# Approximate values from a learned model for materials that may not exist (not first-principles results)

Calculations on a neutral Ba monovacancy (V_Ba) in BaSeS₂ [P-42₁m] (barium chemical potential at its upper limit) with ML-r2SCAN+rVV10 yield an unrelaxed defect formation energy of 7 eV.

Calculations on C₁₀H₈Br₂CdI₂N₂ [P2₁/c] with ML-r2SCAN+rVV10 yield an estimated dE_g/d ln V of 0.3 eV.